# Machine-learning estimates for real and hypothetical materials (not simulated directly)

Compound, Space group, System, Functional, Remark, ΔH_f (E_F = E_VBM + E_g/2) [eV]
Zn2SnS4, P-42m, "S vacancy, in the growth that favours it most", ML-r2SCAN with HSE06 band edges, further charges may be stable, 1.34
SnS2, P-3m1, "Fe on Sn's site, in the growth that favours it most", ML-r2SCAN+rVV10 with HSE06 band edges, further charges may be stable, 1.11
sinoite (disilicon dinitride oxide), -, "Si-site Al (Al_Si), at the chemical potential limit most favorable to the defect", ML-r2SCAN with HSE06 band edges, further charges may be stable, 0.53
zinc metaphosphate, #136, "P antisite on the Zn site (P_Zn), at the chemical potential limit most favorable to the defect", ML-r2SCAN with HSE06 band edges, further charges may be stable, 2.44
Ga2GeSe, #122, "Ga-site Sr (Sr_Ga), at the chemical potential limit most favorable to the defect", ML-r2SCAN+rVV10 with HSE06 band edges, further charges may be stable, 3.20
AgCuAl2S4, I-42m, "F on S's site, in the growth that favours it most", ML-r2SCAN with HSE06 band edges, further charges may be stable, 1.98
Cu4CdSi2S7, #9, "Cd-site In (In_Cd), at the chemical potential limit most favorable to the defect", ML-r2SCAN with HSE06 band edges, further charges may be stable, 0.68
MgCdZn2Se4, I-42m, "Al on Mg's site, in the growth that favours it most", ML-r2SCAN+rVV10 with HSE06 band edges, further charges may be stable, -0.45